Compound	Symmetry	Case	Method	Surface energy [J/m²]
(031) Ca$_6$Cu$_2$Sn surface	Immm	-	ML-r2SCAN	0.64
(102) TiSiAg$_2$ surface	I$\bar{4}$2d	-	ML-r2SCAN	1.10
(100) Sc$_2$Pt$_4$AlSi$_3$ surface	P$\bar{4}$m2	-	ML-r2SCAN	1.52
(112) CaLu$_3$CO$_3$ surface	Pmmm	-	ML-r2SCAN	1.20
(0001) SrCuTe$_2$ surface	P3m1	-	ML-r2SCAN	0.16
(130) FeO$_2$Cs surface	Cmcm	-	ML-r²SCAN+U	0.40
MnRh2B	Immm	(011) surface	ML-r2SCAN	2.00
Sr9Ho3Nb2Ru12O44	P4/nmm	(112) surface	ML-r2SCAN	1.40